Machine-learning estimates, not calculations

formula; theory; remark; work of separation [J/m²]
P4/nmm ZrSiS(001) on Cmcm CsCuO(110); estimated r²SCAN+rVV10; this method failed a lab check: work of separation; 0.35
cubic Lu2O3(100) with a cubic Cs2PtCl6(100) overlayer; estimated r²SCAN+rVV10; -; 0.94
cubic CuBr(110) with a hexagonal ZnO(11-20) overlayer; estimated r²SCAN+rVV10; -; 0.64
triclinic HfZrO4(101) [baddeleyite (-101)] with a body-centered tetragonal In(001) overlayer; estimated r²SCAN+rVV10; this method failed a lab check: work of separation; 0.75
Pm-3n W(100) on Cmcm TaB(010); estimated r²SCAN+rVV10; -; 6.54
film of La(111) on Ta-terminated Ta2B(001); estimated r²SCAN+rVV10; this method has passed no lab check, and failed one on pairs that react; 2.77
rhombohedral SrNiF6(11-20) with an orthorhombic Ta5B6(111) overlayer; estimated r²SCAN+rVV10; this method failed a lab check: work of separation; 3.44
hcp Er(0001) with a NaTl-type LiGa(111) overlayer; estimated r²SCAN+rVV10; -; 1.78
I4/mcm TiSb2(110) on Pm-3m Ni3Si(110); estimated r²SCAN+rVV10; -; 3.44
Fm-3m Pd(100) on P-3m1 Pr2O3(0001); estimated r²SCAN+rVV10; this method failed a lab check: work of separation; 1.73
oP10-CrB4(101) with a hexagonal ZrB2(11-20) overlayer; estimated r²SCAN+rVV10; -; 4.26
tetragonal Pt3Ge(112) with a cubic TiIr3(110) overlayer; estimated r²SCAN+rVV10; -; 4.39
trigonal MgO2H2(0001) with a tetragonal Cu2CdSiTe4(103) overlayer; estimated r²SCAN+rVV10; -; 0.25
film of Fe(110) on Ti-terminated Ti5Si3(0001); estimated r²SCAN+rVV10; this method has passed no lab check, and failed one on pairs that react; 4.16
cubic RbBr(100) with a monoclinic HfO2(10-1) overlayer; estimated r²SCAN+rVV10; -; 0.42
cubic Lu2Ti2O7(110) with a fcc Ag(110) overlayer; estimated r²SCAN+rVV10; this method failed a lab check: work of separation; 0.69
P63/mmc RhTe(10-10) on Pnma PtGe(001); estimated r²SCAN+rVV10; -; 1.14
cubic RbBr(100) with a SiO2(001) [I-42d] overlayer; estimated r²SCAN+rVV10; -; 1.03
rhombohedral InSe(0001) with a fcc Ac(111) overlayer; estimated r²SCAN+rVV10; this method failed a lab check: work of separation; 1.57
cubic SrMg(111) with a C15 YNi2(111) overlayer; estimated r²SCAN+rVV10; -; 2.32
tetragonal Bi2O2Se(101) with a hexagonal SrAgP(0001) overlayer; estimated r²SCAN+rVV10; -; 1
orthorhombic Ca2Sn(001) with an orthorhombic Nb2C(100) overlayer; estimated r²SCAN+rVV10; this method failed a lab check: work of separation; 1.95
rhombohedral AgScO2(01-12) with an orthorhombic CaTi2O4(010) overlayer; estimated r²SCAN+rVV10; this method failed a lab check: work of separation; 1.91
tetragonal Pd4Se(001) with a fcc Au(100) overlayer; estimated r²SCAN+rVV10; -; 2.87